{"formula": "Na2HgGeS4", "sg": "Pmn21", "case": "Ge on Na's site", "xc": "ML-DD-RSH-CAM", "remark": "further charges may be stable", "transition level above valence band (+1/0) [eV]": 2.81}
{"formula": "ScAlF6", "sg": "R-3", "case": "F vacancy", "xc": "ML-r²SCAN with HSE06 band edges", "remark": "further charges may be stable", "transition level above valence band (+1/0) [eV]": 7.44}
{"formula": "CaSr3C4O12", "sg": "R32, no. 155", "case": "Sr-site Eu", "xc": "ML-HSE06", "remark": "further charges may be stable", "transition level above valence band (+1/0) [eV]": 2.68}
{"formula": "GaN", "sg": "F-43m", "case": "interstitial N", "xc": "ML-HSE06", "remark": "further charges may be stable", "transition level above valence band (+1/0) [eV]": 2.13}
{"formula": "stannite SnMgCu2Se4", "case": "Sn antisite on the Cu site", "xc": "ML-r²SCAN with HSE06 band edges", "remark": "further charges may be stable", "transition level above valence band (+1/0) [eV]": 0.94}
{"formula": "In2Ca3Ge3O12", "sg": "P42/nnm, no. 134", "case": "Ge vacancy", "xc": "ML-r²SCAN with HSE06 band edges", "remark": "further charges may be stable", "transition level above valence band (+1/0) [eV]": 1.89}
{"formula": "ZnMo2O7", "sg": "P21", "case": "Cl on O's site", "xc": "ML-r²SCAN with HSE06 band edges", "remark": "further charges may be stable", "transition level above valence band (+1/0) [eV]": 3.36}
{"formula": "bismuth vanadium oxide BiVO4", "sg": "Pbcn, no. 60", "case": "O-site Cl", "xc": "ML-HSE06", "remark": "further charges may be stable", "transition level above valence band (+1/0) [eV]": 2.27}
{"formula": "scandium vanadium oxide ScVO4", "sg": "Cmcm, no. 63", "case": "Sc-site Ir", "xc": "ML-r²SCAN with HSE06 band edges", "remark": "further charges may be stable", "transition level above valence band (+1/0) [eV]": 2.20}
{"formula": "barium lutetium oxide BaLu2O4", "sg": "Pnma, no. 62", "case": "Lu-site Zr", "xc": "ML-r²SCAN with HSE06 band edges", "remark": "further charges may be stable", "transition level above valence band (+1/0) [eV]": 4.54}
{"formula": "AgCd2GaS4", "sg": "Pmn21", "case": "Si on Ga's site", "xc": "ML-r²SCAN with HSE06 band edges", "remark": "further charges may be stable", "transition level above valence band (+1/0) [eV]": 2.20}
{"formula": "RaZr(PO4)2", "sg": "C2/m", "case": "O vacancy", "xc": "ML-DD-RSH-CAM", "remark": "further charges may be stable", "transition level above valence band (+1/0) [eV]": 4.69}
{"formula": "LuTlInGaO6", "sg": "P3m1", "case": "Hf on Ga's site", "xc": "ML-DD-RSH-CAM", "remark": "further charges may be stable", "transition level above valence band (+1/0) [eV]": 3.31}
{"formula": "Mg3Se2S", "sg": "Cc", "case": "Br on Se's site", "xc": "ML-HSE06", "remark": "further charges may be stable", "transition level above valence band (+1/0) [eV]": 3.78}
{"formula": "Mg2SnGeP4", "sg": "I-4", "case": "Ru on Ge's site", "xc": "ML-r²SCAN with HSE06 band edges", "remark": "further charges may be stable", "transition level above valence band (+1/0) [eV]": 0.71}
{"formula": "magnesium cadmium selenide MgCdSe2", "sg": "Pmc21, no. 26", "case": "Se antisite on the Cd site", "xc": "ML-r²SCAN+rVV10 with HSE06 band edges", "remark": "further charges may be stable", "transition level above valence band (+1/0) [eV]": 0.69}